Approximate values: calculated results with some random noise added.

With approximate r²SCAN, the E(d = 5.68 Å) − E(nearest pair) for q = -2 (lowest found) for the Ga_Ge–B_Ge complex in Ge is -0.1 eV.
[approximate HSE] The dopant energy at the interface relative to that in bulk GaAs for Sn in place of Ga or In at the interface of In0.5Ga0.5P on GaAs(001) (1.56×10¹⁴ per cm²) is -0.05 eV.
System: the H_i–Zn_Ga complex in GaN; functional: approximate HSE; pair binding energy (neutral defects, energy released on pairing): 4.0 eV.
Q: What is the approximate r²SCAN metastable (0/−) thermodynamic transition level above the valence band edge for the v_Al–C_N complex in AlN (remark: C_N–v_Al(0) can rearrange into a lower defect; C_N–v_Al can rearrange into a lower defect)? A: 1.38 eV.
If approximate HSE is used for the Sc_Si–C_Si complex in 4H-SiC (P63mc), the resulting (+/0) thermodynamic transition level above the valence band edge is about -0.38 eV.
The approximate r²SCAN (VASP, relaxed, force limit: 0.01) number for the ΔE_seg (bulk reference) of As_Ge in the film at the a-Ti0.50(Si,Ge)0.50/Si0.5Ge0.5 interface (wide sample 6, site 24, coordinated by 7 Ti) is -1.5 eV.
